Machine-learning estimates, not calculations

surrogate r2SCAN+rVV10 predicts that a Co2FeAl (111) [Fm-3m]/Ti (0001) [P63/mmc] stack has a W_sep of 5.33 J/m^2.

surrogate r2SCAN+rVV10 predicts that Pm-3m LaSn3(100) on C2/c Y2GeO5(10-1) (remark: this method failed a lab check: work of separation) has a W_sep of 1.46 J/m^2.